| crystal | theory | remark | result |
|---|---|---|---|
| Cu2ZnSnSe4(100) contacted by MgPd(110) | ML-r2SCAN+rVV10 with HSE06 band edges | this method failed a lab check | n-SBH 0.17 eV |
| Ca17As23Te41Se19 glass | ML-r2SCAN with HSE06's shift | a learned potential made the glass; this method failed a lab check | predicted optical band gap Eg from the Tauc plot 1.07 eV |